Neural-network predictions for known or invented materials (not first-principles results).

Crystal	Space group	System	Method	Remark	Result
triclinic Mg7Nb4Co2Cu2O22	No. 2	(011) face, from the bulk band edges	ML-r²SCAN+U	-	ionization energy 6.38 eV
tetragonal Sr3SiO5(110)/cubic InSb(110) stack	-	-	ML-r²SCAN+rVV10 with HSE06 band edges	-	valence offset (film less substrate) -1.89 eV
monoclinic BNO4	No. 9	V_B defect, in the growth that favours it most	ML-r²SCAN+rVV10 with HSE06 band edges	further charges may be stable	formation energy with Fermi level in mid gap 4.06 eV
rhombohedral CsK2ScIn6	No. 146	-	ML-r²SCAN+rVV10	-	energy of formation -0.25 eV/atom